Neural-network predictions for real and hypothetical materials:

When PbHfO3/KNbO3 on Sr0.5Pb0.5HfO3(001) is calculated with an ML model of a dielectric-dependent hybrid + SOC (remark: this method failed a lab check), the band offset CBM(second layer) − CBM(first layer) is -1.26 eV.
When amorphous Hf56Al26Ti18 oxide is calculated with ML-DFT-r2SCAN (remark: a learned potential made the glass), the static relative permittivity ε$_{r}$ is 17.9.
When YPt$_{3}$ on diamond (110) is calculated with ML-DFT-r2SCAN, the interface energy per unit area is 4.38 J/m2.
We ran ML-r2SCAN+U+rVV10 on Ca2 O5 Si2 (P321) and found that its bulk elastic modulus is 98 GPa.
When the (001) facet of tantalum cadmium fluoride Ta$_{2}$CdF$_{12}$ (P$\bar{1}$) (from the bulk band edges) is calculated with ML-r2SCAN+U+rVV10, the ionization potential is 10.88 eV.
We ran ML-r2SCAN+rVV10 on C$_{6}$H$_{4}$N$_{2}$S$_{2}$ (P2$_{1}$/c) (remark: without LO-TO splitting) and found that its maximum zone-center phonon frequency (no LO-TO splitting) is 3224 cm-1.
We ran ML-DFT-r2SCAN on F4 La3 Np1 O4 (P1) (temperature: 300) and found that its direction-averaged phonon thermal conductivity of the isotopically pure crystal at room temperature from the Boltzmann transport equation with r2SCAN is 3.9 W/(m K).
When Au4 Co1 Pd3 Rh5 Ti2 (Pm$\bar{3}$) is calculated with ML-DFT-r2SCAN, the plasma energy ħω_p is 3.21 eV.
When amorphous La52Si35P13 oxide is calculated with ML-r2SCAN+rVV10 (remark: a learned potential made the glass), the formation energy per atom (E$_{form}$) is -3.38 eV/atom.
When amorphous Zr54P28Ge18 is calculated with ML-DFT-r2SCAN (remark: a learned potential made the glass), the formation energy per atom (E$_{form}$) is -0.92 eV/atom.
We ran ML-DFT (LDA) on the La3 N5 S2 Ta2(110) surface (I4/mmm) and found that its ionization potential is 5.08 eV.
When a substitutional Fe impurity at the Nb site in K1 La1 Na1 Nb1 O5 (P4/nmm) is calculated with ML-DD-RSH-CAM (remark: further charges may be stable), the (-1/0) thermodynamic transition level above the valence band edge is 2.92 eV.
We ran ML-r2SCAN+rVV10 with HSE06 band edges on Fd-3m La2Hf2O7(110) on I4/mmm Ba4As2O(001) and found that its band offset VBM(film) − VBM(substrate) is -3.47 eV.
When the intermetallic Sc$_{2}$Ti(01$\bar{1}$4) surface (P$\bar{3}$m1) is calculated with ML-DFT-r2SCAN, the work function φ is 3.44 eV.
When the scandium tantalum oxide ScTaO$_{4}$ (Pbcn) is calculated with ML-DFT-r2SCAN (remark: without LO-TO splitting), the maximum zone-center phonon frequency (no LO-TO splitting) is 849 cm-1.
We ran ML-DFT-r2SCAN on K2 Mg1 O10 Pt1 Sr2 (P$\bar{4}$) and found that its estimated E$_{g}$ is 0.23 eV.
We ran an ML model of a dielectric-dependent hybrid + SOC on β-Al0.25In0.25Ga1.5O3/β-Al0.75Ga1.25O3 on β-Al0.5Ga1.5O3(001) (remark: this method failed a lab check) and found that its band offset CBM(second layer) − CBM(first layer) is 0.68 eV.
When the intermetallic CaYMgIn(110) surface (F$\bar{4}$3m) is calculated with ML-DFT-r2SCAN, the work function φ is 3.41 eV.
When the yttrium scandium zirconium oxide YScZrO$_{5}$ (P2$_{1}$/c) is calculated with ML-DFT-r2SCAN, the ε$_{elec}$ from r2SCAN is 4.20.
We ran ML-DFT-r2SCAN on amorphous aluminum hafnium silicon oxide (Hf/(Al+Hf+Si) = 0.23, Si/(Al+Hf+Si) = 0.14) (remark: a learned potential made the glass) and found that its static relative permittivity ε$_{r}$ is 10.0.
We ran ML-r2SCAN, averaged at 300 K, over all directions on the cesium scandium palladium oxide CsSc$_{3}$PdO$_{6}$ (P3$_{2}$21) and found that its average hole effective mass is 8.0 m_0.
When the barium lanthanum copper selenide BaLaCuSe$_{3}$ (Pnma) is calculated with ML-DFT-r2SCAN (remark: without LO-TO splitting), the maximum zone-center phonon frequency (no LO-TO splitting) is 194 cm-1.
We ran ML-r2SCAN+rVV10 on Al$_{3}$Sc (111) bonded to C (0001) (graphite structure) (remark: this method failed a lab check) and found that its work of separation W$_{sep}$ is 0.37 J/m2.
When Na3Ba3AsP2 (P312) is calculated with ML-DFT-r2SCAN, the static dielectric constant κ is 20.1.